Estimated by a model fitted to DFT

cubic VRh₃(111) on cubic Cr₃Si(111) by surrogate r2SCAN+rVV10 => interface separation energy 5.03 J/m^2
orthorhombic RuSb₂(110) on tetragonal MgH₂(110) by surrogate r2SCAN+rVV10 => interface separation energy 0.46 J/m^2
tetragonal V₅Si₃(101) on tetragonal TiAl(110) by surrogate r2SCAN+rVV10 => interface separation energy 3.58 J/m^2
tetragonal NbIr(100) on orthorhombic CaZrO₃(100) by surrogate r2SCAN+rVV10 (remark: this method failed a lab check: work of separation) => interface separation energy 2.36 J/m^2
cubic Mo(100) on cubic TmMg(110) by surrogate r2SCAN+rVV10 => interface separation energy 3.46 J/m^2
cubic ZrMo₂(100) on cubic TiN(100) by surrogate r2SCAN+rVV10 => interface separation energy 2.64 J/m^2
orthorhombic TiSi(001) on hexagonal WS₂(0001) by surrogate r2SCAN+rVV10 (remark: this method failed a lab check: work of separation) => interface separation energy 0.57 J/m^2
interface between CuAu(101) and HfSiO₄(100) by surrogate r2SCAN+rVV10 (remark: this method failed a lab check: a work of adhesion's change between two substrates) => work of interfacial separation per unit area 0.73 J/m^2
interface between Cu(111) and Sr-terminated SrZrO₃(010) by surrogate r2SCAN+rVV10 (remark: this method failed a lab check: a work of adhesion's change between two substrates) => work of interfacial separation per unit area 1.17 J/m^2
Pm-3m VIr3(111) on P42/mnm MgF2(101) by surrogate r2SCAN+rVV10 (remark: this method failed a lab check: work of separation) => interface separation energy 1.08 J/m^2
orthorhombic FeAl₆(100) on monoclinic HfS₃(001) by surrogate r2SCAN+rVV10 (remark: this method failed a lab check: work of separation) => interface separation energy 1.17 J/m^2
P4/mmm MnPt(101) on P63/mmc AlTi4N3(0001) by surrogate r2SCAN+rVV10 => interface separation energy 4.57 J/m^2